{"compound": "junction between HgMgTe (Hg fraction 0.125) and MgTe, strained to CdTe (110)", "method": "ML-HSE06+SOC", "remark": "this method failed a lab check", "valence band offset E_v(first layer) − E_v(second layer) [eV]": 0.16}
{"compound": "junction between GaSb and Ga0.1875Al0.8125As0.125Sb0.875, strained to InP0.8125Sb0.1875 (001)", "method": "ML-HSE06+SOC", "remark": "this method failed a lab check", "valence band offset E_v(first layer) − E_v(second layer) [eV]": 0.46}
{"compound": "junction between Hg0.125Mg0.875S0.75Te0.25 and AlGaSb (Al fraction 0.0625), strained to InAs (001)", "method": "ML-HSE06+SOC", "remark": "this method failed a lab check", "valence band offset E_v(first layer) − E_v(second layer) [eV]": -1.66}
{"compound": "junction between In0.8125Ga0.1875As0.4375P0.5625 and SiGe (Ge fraction 0.1875), strained to GaAs (110)", "method": "ML-HSE06+SOC", "remark": "this method failed a lab check", "valence band offset E_v(first layer) − E_v(second layer) [eV]": 0.01}
{"compound": "junction between Al0.1875Ga0.8125As0.75P0.25 and In0.125Al0.1875Ga0.6875As, strained to InP (001)", "method": "ML-HSE06+SOC", "remark": "this method failed a lab check", "valence band offset E_v(first layer) − E_v(second layer) [eV]": 0.00}
{"compound": "junction between Al0.4375Ga0.5625As0.5625P0.4375 and GaAs, strained to GaAs (001)", "method": "ML-HSE06+SOC", "remark": "this method failed a lab check", "valence band offset E_v(first layer) − E_v(second layer) [eV]": -0.39}
{"compound": "junction between InAlAs (In fraction 0.6875) and CdMgSe (Cd fraction 0.25), strained to InP (001)", "method": "ML-HSE06+SOC", "remark": "this method failed a lab check", "valence band offset E_v(first layer) − E_v(second layer) [eV]": 1.40}
{"compound": "junction between Al0.125Ga0.875As0.5P0.5 and Al0.5Ga0.5As0.875P0.125, strained to GaAs0.0625P0.9375 (110)", "method": "ML-HSE06+SOC", "remark": "this method failed a lab check", "valence band offset E_v(first layer) − E_v(second layer) [eV]": -0.05}